A fitted model's guesses for possibly hypothetical materials

Formula & Symmetry & Functional & Result \\
\hline
orthorhombic Ni₁₃As₂IrPd₅Pt₃ & Cmc2₁, no. 36 & ML-r²SCAN & bulk modulus 203 GPa \\
orthorhombic PdBa₃As₄ & Immm, no. 71 & ML-r2SCAN+rVV10 & plasma frequency 1.21 eV \\